Output of a DFT surrogate for possibly hypothetical materials

1. Mg2FeCo3 (Pc), Fe migration by the interstitial mechanism, path: the easiest: ML-r2SCAN on a learned potential's paths activation barrier for hopping 0.54 eV
2. Zr5Sr6 (P-3m1), Sr migration by the vacancy mechanism, path: the easiest: ML-r2SCAN+rVV10 on a learned potential's paths activation barrier for hopping 0.43 eV
3. CaS (Fm3̄m, cubic), sulfur vacancy migration, ion charge: -2, path: the easiest: ML-HSE06 on a learned potential's paths activation barrier for hopping 2.05 eV
4. RbO (P6̄2m, hexagonal), oxygen vacancy migration, path: the easiest: ML-r2SCAN on a learned potential's paths activation barrier for hopping 0.99 eV
5. K2NbMo7S16 (P1), Mo migration by the vacancy mechanism, charge: 1, path: the easiest: ML-HSE06 on a learned potential's paths activation barrier for hopping 1.75 eV
6. ErK₄B₄O₆F₇ (Pnnn, orthorhombic), potassium vacancy migration, ion charge: 1, path: the easiest: ML-r2SCAN on a learned potential's paths activation barrier for hopping 0.58 eV
7. PtC in the zinc-blende structure, platinum vacancy migration, path: the easiest: ML-r2SCAN on a learned potential's paths activation barrier for hopping 1.57 eV
8. SnLa₃GeO₃ (Cmmm, orthorhombic), oxygen vacancy migration, path: the easiest: ML-r2SCAN on a learned potential's paths activation barrier for hopping 1.03 eV
9. V3Cr4SO12 (R3), Cr migration by the vacancy mechanism, charge: 2, path: the easiest: ML-HSE06 on a learned potential's paths activation barrier for hopping 2.54 eV
10. Ca₄Sb₁₄O₂₃ (P4/mbm, tetragonal), oxygen vacancy migration, path: the easiest: ML-r2SCAN on a learned potential's paths activation barrier for hopping 0.65 eV
11. filled skutterudite Fe₄CaSb₁₂, antimony vacancy migration, path: the easiest: ML-r2SCAN on a learned potential's paths activation barrier for hopping 0.89 eV
12. BiScS3 (R3c), S migration by the interstitial mechanism, path: the easiest: ML-HSE06 on a learned potential's paths activation barrier for hopping 0.44 eV
13. Fe₃B₂O₆ (Pnnm, orthorhombic), iron vacancy migration, ion charge: 2, path: the easiest: ML-r2SCAN+U on a learned potential's paths activation barrier for hopping 0.98 eV
14. BaBAu (I4/mcm, tetragonal), gold diffusing interstitially, path: the easiest: ML-r2SCAN on a learned potential's paths activation barrier for hopping 0.35 eV
15. Sc₂OS₂ (P4/nmm, tetragonal), oxygen vacancy migration, ion charge: -2, path: the easiest: ML-r2SCAN+rVV10 on a learned potential's paths activation barrier for hopping 1.20 eV
16. Zn₄Dy₈Ba₅O₂₁ (I4/m, tetragonal), barium vacancy migration, ion charge: 3, path: the easiest: ML-HSE06 on a learned potential's paths activation barrier for hopping 1.88 eV
17. Cd4TeS3 (P-43m), Cd migration by the vacancy mechanism, charge: 2, path: the easiest: ML-r2SCAN+rVV10 on a learned potential's paths activation barrier for hopping 0.74 eV
18. Sr2ZnUO6 (Fm-3m), Zn migration by the interstitial mechanism, charge: 2, path: the easiest: ML-r2SCAN on a learned potential's paths activation barrier for hopping 0.42 eV
19. Cu₃Cr₂NbS₆ (P4₂22, tetragonal), sulfur diffusing interstitially, path: the easiest: ML-r2SCAN on a learned potential's paths activation barrier for hopping 0.50 eV
20. GaMn₅Ge₂B (P4/mbm, tetragonal), manganese vacancy migration, path: the easiest: ML-r2SCAN on a learned potential's paths activation barrier for hopping 1.53 eV
21. ZrCaO₃ (P6₃/mmc, hexagonal), calcium diffusing interstitially, ion charge: 2, path: the easiest: ML-HSE06 on a learned potential's paths activation barrier for hopping 0.85 eV
22. CdF₂ (P4₂/mnm, tetragonal), cadmium vacancy migration, ion charge: 2, path: the easiest: ML-r2SCAN on a learned potential's paths activation barrier for hopping 0.86 eV
23. WZnN₂ (P6₃/mmc, hexagonal), zinc vacancy migration, ion charge: 2, path: the easiest: ML-HSE06 on a learned potential's paths activation barrier for hopping 1.08 eV
24. ordered Ga₀.₁₂₅Al₀.₈₇₅As (Cm, monoclinic), aluminum vacancy migration, ion charge: 3, path: the easiest: ML-r2SCAN on a learned potential's paths activation barrier for hopping 1.79 eV